Estimates from a network trained on simulations for real and hypothetical materials

We ran ML-HSE06 + spin-orbit coupling on the interface of Cd0.875Mg0.125S0.8125Se0.1875 with InAs, strained to ZnTe (001) (remark: this method failed a lab check) and found that its valence-band edge of the first layer above that of the second layer is -1.18 eV.
We ran ML-HSE06 + spin-orbit coupling on the interface of SiGe (21.875% Ge) with Sn, strained to Si0.5Ge0.5 (001) (remark: this method failed a lab check) and found that its valence-band edge of the first layer above that of the second layer is -0.79 eV.
We ran ML-HSE06 + spin-orbit coupling on the interface of AlGaSb (62.5% Al) with CdSTe (37.5% Te), strained to InAs (001) (remark: this method failed a lab check) and found that its valence-band edge of the first layer above that of the second layer is 0.98 eV.
When Al0.1875Ga0.8125As0.4375P0.5625/In0.1875Al0.8125P on GaAs(001) is calculated with ML-HSE06 + spin-orbit coupling (remark: this method failed a lab check), the valence-band edge of the first layer above that of the second layer is 0.58 eV.